At the ML-DFT (PBEsol) level, Ta5CZn3 (space group R3) shows a shear modulus of 102 GPa.
At the ML-HSE06 hybrid DFT level, GaGe4As(11-20) surface (space group P3m1) (from the bulk band edges) shows a valence band maximum below the vacuum level of 4.79 eV.
According to ML-r2SCAN+rVV10, Ba2YSbO6 (space group P6222) has a predicted band-gap energy of 4.40 eV.
At the ML-r2SCAN+rVV10 with HSE06 band edges level, the Ti2AlN(0001)/copper gallium telluride (103) contact (remark: this method failed a lab check) shows an electron Schottky barrier of 0.74 eV.
According to ML-r2SCAN+rVV10, rhenium(0001) on Al-terminated vanadium aluminum carbide (0001) (remark: this method failed a lab check) has a reversible work per unit area to separate the interface into two free surfaces of 4.51 J/m².
At the ML-r2SCAN+rVV10 level, BeAlZnCr4S9 (space group F-43m) shows a shear modulus of 45.8 GPa.
At the ML-r2SCAN meta-GGA level, Sb3Ta on amorphous HfSiO4 (remark: a learned potential made the glass) shows an unrelaxed W_sep of 0.16 J/m².
At the ML-r2SCAN+rVV10 with HSE06 band edges level, zirconium silicon telluride/monolayer MoSSe (S side down) (remark: this method failed a lab check) shows an electron Schottky barrier of 0.63 eV.
According to ML-r2SCAN+U, YMnO2(BO3) (space group P1) (at 300 K) has a κ_lat without phonon-isotope scattering of 7.8 W/mK.
According to ML-r2SCAN+rVV10 with HSE06 band edges, a vacant C site in C10H8Hg2N6S4 (space group C2/c) (at the chemical potential limit most favorable to the defect) (remark: further charges may be stable) has a defect formation energy at mid-gap of 1.26 eV.
According to ML-HSE06 + SOC, a ZnS1−xTex (x = 0.5625)/HgxZn1−xSe (x = 0.3125) heterostructure, pseudomorphic on Al0.5625Ga0.4375As(001) (remark: this method failed a lab check) has a valence band step from Hg0.3125Zn0.6875Se to ZnS0.4375Te0.5625 of 0.35 eV.
At the ML-r2SCAN meta-GGA level, Zr4Nb2PtN3 (space group Cmcm) shows a room-temperature resistivity of 42.8 μΩ-cm.